# Approximate values from a learned model for real and hypothetical materials (not calculations)

B26H38Ge2Se4 [P-1] | ML-r2SCAN+rVV10 | me* 3.2 m0